# Values estimated by a neural network for materials that may not exist

With ML-r2SCAN, we obtain for Sr5O(VO4)3 [P63/m] an effective hole mass of 18.1 m₀. With ML-r²SCAN+rVV10, we obtain for a-Hf0.35Nb0.29Al0.18Ga0.18O1.97 (remark: a learned potential made the glass) a Young's modulus (Y) of 116 GPa. Calculations on the (121) surface of LaCoI6 [P-4] with ML-r2SCAN yield a VBM depth below vacuum of 6.44 eV. With ML-r2SCAN, we obtain for Fr2AgYF6 [Fm-3m] a conduction-band effective mass of 0.47 m₀. With ML-r2SCAN, we obtain for BP [P63mc] a conduction-band effective mass of 0.35 m₀. Calculations on a-Ge0.16As0.05Te0.63S0.16 with ML-r²SCAN+D3 (remark: a learned potential made the glass) yield a formation energy per atom of 0.01 eV/atom. Calculations on Os5Ir6As [Immm] with ML-r2SCAN yield a shear modulus G of 192 GPa. Calculations on SrHf2O5 [Pmn21] with ML-HSE06 yield a predicted band gap of 5.35 eV. With ML-r²SCAN+rVV10, we obtain for the YCo3Ge2(21-30) surface [P6/mmm] a specific surface energy of 2.07 J/m². With ML-r²SCAN+rVV10, we obtain for Fm-3m Ag(100) on Fm-3m Li2S(111) (remark: this method failed a lab check) a W_sep of 0.57 J/m². With ML-r²SCAN+rVV10, we obtain for CsBeUSe3 [Cmcm] an E_f of -1.40 eV/atom. With ML-r²SCAN+U, we obtain for the Mg2VO3(001) surface [Pmma] (from the bulk band edges) a VBM depth below vacuum of 2.40 eV. With ML-r2SCAN, we obtain for Er3Si5/F-terminated diamond (110) a γ_int of -4.43 J/m². With ML-r²SCAN+rVV10, we obtain for IBr3 (2L) (remark: this method failed a lab check) a work of separation W_sep of 0.221 J/m². Calculations on a Ti (0001) coating on WB (112) with ML-r²SCAN+rVV10 (remark: this method failed a lab check) yield a W_sep of 5.19 J/m². Calculations on K2NiSiTe4 [C2] with ML-r2SCAN yield an electronic part of the relative permittivity at the r²SCAN level of 6.95. With ML-r2SCAN, we obtain for Ta2Si/AlGaN2 (000-1) a γ_int of 1.53 J/m². Calculations on a neutral missing Ba atom in BaNi2(AsO4)2 [R-3] (Ba-rich limit) with ML-r²SCAN+U yield a formation enthalpy of 11.55 eV. With ML-r²SCAN, quasi-harmonic to first order, we obtain for CuAuGa2Al2 [P4mm] a mean linear thermal expansion coefficient at 300 K from r2SCAN of 13.9 ×10⁻⁶ K⁻¹. Calculations on the CoNi3Al4(011) surface [Pm] with ML-RPBE yield an energy of chlorine adsorption with the revised Perdew–Burke–Ernzerhof (RPBE) functional of -1.37 eV. With ML-r2SCAN, we obtain for BaSc4Si5O17 [P21/m] an effective hole mass of 8.4 m₀. With ML-r²SCAN+rVV10, we obtain for SrInAs [P4/nmm] a predicted band gap of 0.00 eV. Calculations on amorphous Cu67Co23P10 with ML-r2SCAN (remark: a learned potential made the glass) yield a dens. of 8.48 g/cm³. Calculations on the Pt3Ni4Si(116) surface [I4/mmm] with ML-r2SCAN yield a specific surface energy of 1.86 J/m².